Estimates for ideal, clean interfaces

a film of BaPd(111) on Al(100) was studied in surrogate r²SCAN+rVV10, where its work of separation equals 2.01 J/m².
a film of Ta(100) on NiB(111) was studied in surrogate r²SCAN+rVV10, where its work of separation equals 5.87 J/m².
a film of TmAu(100) on MgCN$_2$(01$\bar{1}$2) was studied in surrogate r²SCAN+rVV10 (remark: this method failed a lab check: work of separation), where its work of separation equals 1.1 J/m².
Within surrogate r²SCAN+rVV10, TiAl(101) on Ru-ended RuSi(111) (caesium chloride structure) (remark: this method has passed no lab check, and failed one on pairs that react) is found to have a work of separation of 4.04 J/m².